Estimated by a model fitted to DFT

We ran ML-r2SCAN+rVV10 on Fm-3m YPo(100) on P63/mmc BN(0001) (remark: this method failed a lab check: work of separation) and found that its work of separation is 0.37 J/m^2.

We ran ML-r2SCAN+rVV10 on R-3m MgCN2(01-12) on P42/mnm GeO2(110) and found that its work of separation is 0.73 J/m^2.

When Pm-3m LaAlO3(110) on Fd-3m La2Zr2O7(110) is calculated with ML-r2SCAN+rVV10, the work of separation is 1.44 J/m^2.

When P63/mmc Pm(0001) on P6/mmm CoSn(20-21) is calculated with ML-r2SCAN+rVV10, the work of separation is 2.84 J/m^2.

We ran ML-r2SCAN+rVV10 on the interface between Ce(001) and Ta-terminated ε-TaN-type TaN(0001) (remark: this method has passed no lab check, and failed one on pairs that react) and found that its work of separation is 4.1 J/m^2.

When MnIr(101) [P4/mmm] on a TaRu(110) [P4/mmm] substrate is calculated with ML-r2SCAN+rVV10, the work of separation is 4.67 J/m^2.

We ran ML-r2SCAN+rVV10 on P6322 BaAl2O4(0001) on Pna21 BeSiN2(010) and found that its work of separation is 2.92 J/m^2.

We ran ML-r2SCAN+rVV10 on B13C2(01-12) [R-3m] on a Ta(110) [Im-3m] substrate and found that its work of separation is 5.08 J/m^2.